Estimates, from a fitted model

Columns: ML-estimated thermal conductivity [W/(m K)]; ML-estimated fusion temperature [kelvin]; ML-estimated bulk modulus B [GPa]; ML-estimated formation enthalpy [eV per atom]; ML-estimated volume per atom [Å³]
BeCr₀.₀₁Ga₁.₉₉O₄, 12 1926 210 -2.5 9.3
LaAuS₂, 1.2 1566 60 -1.5 23
Cs₂Sr₂NF₃, 0.76 1202 37.6 -2.5 23
CdSnSb₂, 3.4 679 47.9 -0.05 34
Al₃NiP₄, 7.0 1479 95 -0.63 17.6
Ta₀.₉₉Nb₀.₀₁Ag₃Se₄ (I4̄2m), 0.9 1052 22.6 -0.44 27
Co₂PtCl₈, 1.6 635 22.9 -0.8 22
Rb₄TaPd₂F₁₇, 0.9 685 20.6 -2.5 16.7
CCl2, 3.7 283 8.4 -0.19 23
CsPdBr₃, 0.70 772 13.0 -1.2 33
Bi₀.₉Fe₀.₁ClO, 1.0 915 51 -1.3 18.8
Ca₀.₉₈Sr₀.₀₂Co₁.₈₆As₂, 15 1428 67 -0.64 16.5
MgSnP₂, 7.8 1190 63 -0.42 25
LiPb₂Br₅, 0.39 692 19.6 -1.2 29
Mg2Ge0.26Si0.74, 4.0 1344 54 -0.27 21
Si₃B₃.₁₁Fe₀.₆O₀.₂₂, 17 1699 185 -0.29 10.7
BaRb₂SnS₄, 0.9 1282 23.0 -1.5 31
Zn₁₀GeP₈, 3.4 1393 75 -0.36 18.5
VAsSe₃, 1.7 1003 38.0 -0.51 22
SrIn₂Ge₃Se₈, 0.64 1008 33.8 -0.71 27
HgGeO₂, 3.2 990 54 -1.3 16.2
Mn₃Ge₂Te₆, 1.6 958 28.3 -0.34 28
BaH₄SO₆, 1.1 714 33.7 -1.8 11.4
Mg₂.₉₇Ag₀.₀₃Sb₂, 1.6 1235 38.6 -0.48 26